Surrogate-model predictions for real and hypothetical materials:

[ML-r2SCAN with HSE06 band edges] Na3AlTe3 in Pnma, F on Te's site (remark: further charges may be stable): (-/0) level relative to the valence band maximum = 1.91 eV
[ML-r2SCAN+rVV10 with HSE06 band edges] Ba₃OSb₂ in Pbam, F_O defect (remark: further charges may be stable): (-/0) level relative to the valence band maximum = 0.92 eV
[ML-HSE] mercury gallium oxide (HgGaO₂) in P-1, N_O defect (remark: further charges may be stable): (-/0) level relative to the valence band maximum = 0.42 eV
[ML-r2SCAN with HSE06 band edges] silver mercury aluminum sulfide (AgHg₂AlS₄) in I-42m, N_S defect (remark: further charges may be stable): (-/0) level relative to the valence band maximum = 0.58 eV
[ML-r2SCAN with HSE06 band edges] GeSc₂Se₄ in Fd-3m, Se_Sc defect (remark: further charges may be stable): (-/0) level relative to the valence band maximum = 0.21 eV
[ML-r2SCAN+rVV10 with HSE06 band edges] ScYSe3 in R3m, Se on Y's site (remark: further charges may be stable): (-/0) level relative to the valence band maximum = 0.73 eV
[ML-HSE] Al₂BaBi₂O₇ in R32, V_O defect (remark: further charges may be stable): (-/0) level relative to the valence band maximum = 4.38 eV
[ML-r2SCAN with HSE06 band edges] CsIn₄S₁₀Si₂Tb₅ in P-42m, S_In defect (remark: further charges may be stable; 4f levels left out): (-/0) level relative to the valence band maximum = 0.32 eV
[ML-HSE] CaHf2SnS6 in Pmc21, Hf vacancy (remark: further charges may be stable): (-/0) level relative to the valence band maximum = 0.38 eV
[ML-HSE] O₂₁S₆Sb₂ in P-1, C_Sb defect (remark: further charges may be stable): (-/0) level relative to the valence band maximum = 2.15 eV
[ML-r2SCAN with HSE06 band edges] magnesium zinc sulfide (MgZn₃S₄) in P-43m, V_S defect (remark: further charges may be stable): (-/0) level relative to the valence band maximum = 3.22 eV
[ML-r2SCAN with HSE06 band edges] Au₂Co₂In₄Mg₂₆O₃₃ in P-6m2, Co_In defect (remark: further charges may be stable): (-/0) level relative to the valence band maximum = 1.36 eV
[ML-r2SCAN+rVV10 with HSE06 band edges] molybdenum disulfide in P6₃/mmc, F_S defect (remark: further charges may be stable): (-/0) level relative to the valence band maximum = 1.36 eV
[ML-r2SCAN with HSE06 band edges] strontium tin nitride (SrSnN₂) in I-42d, Se_N defect (remark: further charges may be stable): (-/0) level relative to the valence band maximum = 2.01 eV
[ML-r2SCAN+rVV10 with HSE06 band edges] magnesium zinc oxide (MgZnO₂) in P3m1, V_Mg defect (remark: further charges may be stable): (-/0) level relative to the valence band maximum = 1.21 eV
[ML-DD-RSH-CAM] Mg₁₆S₁₅Se in I-43m, Mg_S defect (remark: further charges may be stable): (-/0) level relative to the valence band maximum = 4.88 eV
[ML-r2SCAN+rVV10 with HSE06 band edges] AsInSe₃ in C2/m, C_As defect (remark: further charges may be stable): (-/0) level relative to the valence band maximum = 0.32 eV
[ML-HSE] yttrium orthovanadate in I4₁/a, N_O defect (remark: further charges may be stable): (-/0) level relative to the valence band maximum = 2.12 eV
[ML-HSE] BaSm2PtO5 in P4/mbm, Ni on Sm's site (remark: further charges may be stable; 4f levels left out): (-/0) level relative to the valence band maximum = 0.47 eV
[ML-HSE] BeGeP2 in I-42d, N on P's site (remark: further charges may be stable): (-/0) level relative to the valence band maximum = 1.70 eV
[ML-HSE] AsBi₂Ca₆P in P2₁/c, Li_Ca defect (remark: further charges may be stable): (-/0) level relative to the valence band maximum = 0.17 eV
[ML-HSE] S₂SeZn₃ in Imm2, V_Se defect (remark: further charges may be stable): (-/0) level relative to the valence band maximum = 2.54 eV
[ML-r2SCAN with HSE06 band edges] magnesium palladium iron oxide (MgPdFe₂O₆) in Cmmm, V_O defect (remark: further charges may be stable): (-/0) level relative to the valence band maximum = 1.66 eV
[ML-HSE] AlS₄Se₄Ti₄ in F-43m, F_S defect (remark: further charges may be stable): (-/0) level relative to the valence band maximum = 1.31 eV